Values estimated by a neural network for materials that may not exist.

crystal; method; remark; electron barrier height [eV]
Ti₃Cu₄/gallium phosphide (100); ML-r²SCAN with HSE06 band edges; this method failed a lab check; 1.07
Zr₂Rh/InGaAs₂(001); ML-r²SCAN with HSE06 band edges; this method failed a lab check; -0.19
ZrVSi on AlGaN2(0001); ML-r²SCAN with HSE06 band edges; this method failed a lab check; 0.90
HfPt₃/zinc selenide (001); ML-r²SCAN with HSE06 band edges; this method failed a lab check; 1.19